Estimates from a network trained on simulations for known or invented materials (not simulated directly)

With ML-DFT (r2SCAN), we obtain for the (101̄1) surface plane of V₂CS (R3̄m) a work function of 4.6 eV.

Calculations on the (110) surface plane of NiGeTe (Pca2₁) with ML-DFT (r2SCAN) yield a work function of 4.8 eV.

With ML-r²SCAN+rVV10, we obtain for the (001) surface of Gd5MgTe4 (I4/m) a work function of 3.2 eV.

With ML-DFT (r2SCAN), we obtain for the (011) surface of Zr2PtZn2 (Immm) a work function of 3.8 eV.